Estimated by a model fitted to DFT

formula, symmetry, system, theory, remark, result
α-quartz SiO2, P3221, P_Si-Be_i complex, ML-estimated HSE06, -, equilibrium binding energy at mid-gap 0.17 eV
HfO2, P21/c, "vacancy-mediated iron diffusion, monoclinic, on Hf's site, paired with a vacancy of Hf, charge 0", ML-estimated HSE06, -, migration barrier 3.24 eV
silicon, -, Li interstitial in the first coordination shell of the Mn_i defect, estimated HSE06, -, binding energy in the neutral charge state 0.49 eV
3C-SiC, -, -1 state of the H_Si–V_Si complex, ML-HSE06, -, long-range migration barrier 3.99 eV
rock-salt MgO, -, one Zn atom in place of a host Mg atom immediately neighbouring Ti on the Mg sublattice, ML-HSE06, shallow levels aren't counted, thermodynamic +2/+1 level above the valence band 3.13 eV
ZrO2, P21/c, "vacancy-mediated Fe diffusion, monoclinic, on Zr's site, paired with a vacancy of Zr, charge 0", estimated r2SCAN, -, energy barrier for diffusion (excluding formation) 2.98 eV
cubic BN, -, Mn on B's site next to Sr on B's site, ML-HSE06, shallow levels aren't counted, transition level above valence band (+1/0) 1.66 eV
hexagonal La2O3, -, one F atom in an interstitial position and Ga substituting for La side by side, ML-predicted HSE06, shallow levels aren't counted, location of ε(-1/-3) above the valence band edge 4.45 eV
rutile SnO2, -, Hf on Sn's site next to Na on Sn's site, estimated HSE06, -, binding energy for E_F pinned at mid-gap 0.59 eV
2H-WSe2, P63/mmc, substitutional Re on the W sublattice beside a Mo atom occupying a W site, ML-predicted HSE06, -, binding energy with the Fermi level at the valence band's top -0.16 eV
wurtzite ZnO, -, first-neighbour pair formed by Na substituting for Zn and one Zr atom in place of a host Zn atom, surrogate HSE06, -, pair binding energy (Na_Zn(-1) + Zr_Zn(+2) → Na_Zn–Zr_Zn(+1)) 1.06 eV
wurtzite AlN, -, complex of carbon at a nitrogen site and gallium in place of one nitrogen atom, ML-HSE06, shallow levels aren't counted, energy of the +1/0 transition below the conduction band bottom 3.33 eV
rhombohedral LaAlO3, -, Br_O-Fe_Al complex, ML-estimated HSE06, shallow levels aren't counted, transition level for +4/+3 relative to the VBM 0.24 eV
c-In2O3, -, V_O vacancy next to a C_i interstitial, estimated HSE06, -, "energy lowering upon pairing, v_O(+2) + C_i(+4) → v_O–C_i(+6) -2.34 eV"
bixbyite Sc2O3, -, Ba_Sc-N_i pair, surrogate HSE06, -, equilibrium binding energy at mid-gap 0.39 eV
Y2O3, -, "Cu interstitial [+2], bixbyite", ML-predicted r2SCAN, -, migration barrier 0.89 eV
zinc-blende ZnSe, -, Sb substituting Zn and migrating via a Zn vacancy in the +1 charge state, ML-HSE06, -, migration energy 1.86 eV
beta-Ga2O3, C2/m, complex of Mo on the Ga site and substitutional N on the O sublattice, ML-predicted HSE06, -, binding energy of the +4 complex -0.82 eV
zinc-blende SiGe, -, "interstitial F next to interstitial O, an ordered alloy", ML-HSE06, -, binding energy of the +1 complex 0.53 eV
"In0.5Ga0.5As, with In and Ga in alternate (001) planes (the real alloy is mostly random)", -, Be_Ga substitutional defect directly beside the Ca-on-In substitution, ML-estimated HSE06, -, binding energy (positive if they attract) (Be_Ga(-1) + Ca_In(-1) → Be_Ga–Ca_In(-2)) -0.29 eV
zinc-blende GaAs, -, germanium replacing a gallium atom paired with a Li_i interstitial, ML-HSE06, shallow levels aren't counted, ε(+2/0) referenced to the valence band edge 1.21 eV
tetragonal SrTiO3, I4/mcm, Mo on the Sr sublattice next to the In_Ti substitutional defect, surrogate HSE06, shallow levels aren't counted, (0/-1) level measured from the valence band maximum 3.25 eV
wurtzite GaN, -, Cr at an interstitial site directly beside Al on the Ga sublattice, estimated HSE06, -, charge-conserving binding energy for Al_Ga(0) + Cr_i(0) → Al_Ga–Cr_i(0) 0.07 eV
α-Al2O3, -, "Si replacing an O atom paired with an extra, interstitial Cl atom", ML-predicted HSE06, shallow levels aren't counted, transition level above valence band (-1/-3) 5.69 eV
zinc-blende InP, F-43m, F at a P site beside Ca substituting for In, ML-HSE06, -, fixed-charge binding energy for Ca_In(-1) + F_P(+2) → Ca_In–F_P(+1) 1.48 eV
"hafnon, HfSiO4", -, Cd_Hf-La_Hf pair, ML-estimated HSE06, shallow levels aren't counted, E(-2/-3) − E_VBM 1.68 eV
zinc-blende BAs, -, S_As-Si_B pair, estimated HSE06, shallow levels aren't counted, transition level above valence band (+2/0) 0.92 eV
litharge-type SnO, -, 1NN complex of a vacancy left by a missing O atom with the C_O substitutional defect, ML-estimated HSE06, -, neutral-state association energy 0.55 eV
orthorhombic Si2N2O, -, one Te atom in place of a host O atom next to substitutional B on the Si site, surrogate HSE06, -, binding energy of the 0 complex 2.34 eV
"Hf0.5Zr0.5O2 in hafnia's polar orthorhombic form, with Hf and Zr in alternate (001) planes", -, Se_O-K_i pair, ML-HSE06, shallow levels aren't counted, transition level below conduction band (+7/+5) 5.02 eV
bcc W, -, Te on W moving with a neighbouring V_W, ML-predicted r2SCAN, -, long-range migration barrier 2.29 eV
wurtzite BeO, P63mc, first-neighbour pair formed by Ca occupying one Be site and the C-on-Be substitution, estimated HSE06, -, stabilization energy of the pair in C_Be(-4) + Ca_Be(0) → C_Be–Ca_Be(-4) 1.64 eV